Approximate values from a learned model for real and hypothetical materials.

ML-r2SCAN+rVV10 predicts that CoTaO₃ in Pmma has a predicted Eg of 0.0 eV.
ML-r2SCAN predicts that Bi₆SbO₁₂ in R-3 has a predicted Eg of 0.0 eV.